Surrogate-model predictions

{"compound": "diamond (carbon)", "system": "interstitial iron atom paired with magnesium on a lattice site", "method": "ML-predicted HSE06", "pairing energy (Mg_C (q = 0) + Feᵢ (q = +1) → (Mg_C-Feᵢ) (q = +1), > 0 is attractive) [eV]": 3.9}
{"compound": "4H-silicon carbide", "space_group": "P6₃mc", "system": "interstitial silicon paired with vanadium incorporated on the silicon sublattice", "method": "surrogate HSE06", "pairing energy (vanadium_Si (q = -1) + Siᵢ (q = 0) → (vanadium_Si-Siᵢ) (q = -1), > 0 is attractive) [eV]": 2.09}
{"compound": "corundum (alumina)", "system": "interstitial copper atom paired with tantalum incorporated on the aluminum sublattice", "method": "estimated HSE06", "remark": "shallow levels aren't counted", "(0/-) CTL above the VBM [eV]": 6.75}
{"compound": "zircon-type hafnium silicate", "system": "vacancy on the silicon sublattice paired with carbon incorporated on the oxygen sublattice", "method": "surrogate HSE06", "remark": "shallow levels aren't counted", "(-/2-) CTL above the VBM [eV]": 4.23}